{"formula": "glassy (La2O3)0.315(TiO2)0.462(Al2O3)0.169(Y2O3)0.054", "xc": "ML-r²SCAN+rVV10", "remark": "a learned potential made the glass", "Young modulus [GPa]": 98}
{"formula": "glassy Si69B17C8H6 (ρ = 2.463 g/cm³)", "xc": "ML-r²SCAN+rVV10", "remark": "a learned potential made the glass", "Young modulus [GPa]": 140}
{"formula": "glassy Sn8Sb44Se48 (at.%)", "xc": "ML-r²SCAN+rVV10", "remark": "a learned potential made the glass", "Young modulus [GPa]": 23.4}
{"formula": "melt-quenched amorphous Fe79Y21 (at.%)", "xc": "ML-r2SCAN", "remark": "a learned potential made the glass; the modulus is about 15% above a fully relaxed glass's", "Young modulus [GPa]": 88}
{"formula": "glassy Ge31Si23Sb46 (at.%)", "xc": "ML-r²SCAN+rVV10", "remark": "a learned potential made the glass", "Young modulus [GPa]": 54}
{"formula": "glassy (In2O3)0.653(SiO2)0.305(Ga2O3)0.042", "xc": "ML-r²SCAN+rVV10", "remark": "a learned potential made the glass", "Young modulus [GPa]": 100}
{"formula": "glassy Ge16As10Te4Se70 (at.%)", "xc": "ML-r²SCAN+rVV10", "remark": "a learned potential made the glass", "Young modulus [GPa]": 13.6}
{"formula": "melt-quenched amorphous Co70Nb8B22 (at.%)", "xc": "ML-r2SCAN", "remark": "a learned potential made the glass; the modulus is about 15% above a fully relaxed glass's", "Young modulus [GPa]": 188}
{"formula": "glassy B27C44N29 (at.%, ρ = 3.372 g/cm³)", "xc": "ML-r²SCAN+rVV10", "remark": "a learned potential made the glass", "Young modulus [GPa]": 664}
{"formula": "amorphous B55N17C28 at 2.186 g/cm³", "xc": "ML-r²SCAN+rVV10", "remark": "a learned potential made the glass", "Young modulus [GPa]": 234}
{"formula": "amorphous Zr94Ba6 oxide", "xc": "ML-r²SCAN+rVV10", "remark": "a learned potential made the glass", "Young modulus [GPa]": 129}
{"formula": "glassy (GeO2)0.51(WO3)0.32(HfO2)0.17", "xc": "ML-r²SCAN+rVV10", "remark": "a learned potential made the glass", "Young modulus [GPa]": 45.2}